Estimated by a model fitted to DFT

Task: estimate the ML-HSE06 result for substitutional Sn on the Hf site directly beside C at an interstitial site in monoclinic HfO2 (remark: shallow levels aren't counted).
Answer: transition level above valence band (0/-2) 3.58 eV

Task: estimate the ML-predicted HSE06 result for substitutional In on the Zr sublattice next to a Mg_Zr substitution in monoclinic ZrO2 (remark: shallow levels aren't counted).
Answer: transition level above valence band (+2/+1) 0.27 eV

Q: What does ML-predicted HSE06 give for Ti replacing an Al atom paired with a Be interstitial in α-Al2O3 (remark: shallow levels aren't counted)?
A: The transition level for +3/+2 relative to the VBM is 3.1 eV.

Q: What does ML-estimated HSE06 give for Ga occupying one O site and one La atom in place of a host Ga atom on neighbouring sites in β-Ga2O3 (remark: shallow levels aren't counted)?
A: The ε(+3/+1) referenced to the valence band edge is 2.54 eV.

Q: What does surrogate HSE06 give for Al on Zr's site next to Ta on Zr's site in Hf0.5Zr0.5O2 in hafnia's polar orthorhombic form, with Hf and Zr in alternate (001) planes (remark: shallow levels aren't counted)?
A: The thermodynamic charge transition level (-1/-2) from the valence band is 5.25 eV.

Q: What does surrogate hybrid DFT (HSE06) give for a defect pair of a niobium-on-aluminum substitution and vanadium in an interstitial position in AlN (remark: shallow levels aren't counted)?
A: The (+2/+1) double donor level above the valence band is 2.99 eV.

Task: estimate the surrogate HSE06 result for the silicon vacancy beside arsenic at an oxygen site in α-quartz SiO2 in P3221 (remark: shallow levels aren't counted).
Answer: energy of the +1/0 transition above the valence band top 3.3 eV